ML-r2SCAN gives Zr5Al2C3 (space group R-3m) a mean linear CTE at 300 K of 6.7 ×10⁻⁶ K⁻¹. ML-PBEsol gives CaIr$_2$ (space group No. 227) a ρ(300 K) of 101 μΩ-cm. ML-r²SCAN+rVV10 gives a (30$\bar{1}$) slab of BiI$_6$KNa$_2$ (space group No. 5) (from the bulk band edges) an IP of 6.42 eV. ML-r²SCAN with HSE06's shift predicts that glassy (La$_2$O$_3$)$_{0.439}$(SiO$_2$)$_{0.46}$(ZrO$_2$)$_{0.101}$ (remark: a learned potential made the glass; this method failed a lab check) has an estimated optical band gap E$_g$ from the Tauc plot of 5.67 eV. ML-r²SCAN+rVV10 with HSE06 band edges gives a F-for-Se substitution in CdSe (space group No. 216) (under the most favorable growth conditions for the defect) (remark: further charges may be stable) an energy of defect formation with the Fermi level at the gap centre of 0.66 eV. ML-r2SCAN gives NaS19C18H15 (space group P1) a modulus of rigidity (G) of 5.2 GPa. ML-r2SCAN predicts that AcAgCl$_4$ (space group No. 112) has an electron effective mass of 0.45 m_e. ML-r²SCAN+rVV10 gives the (0001) surface of CsNb3O6 (space group R-3) an IP of 1.95 eV.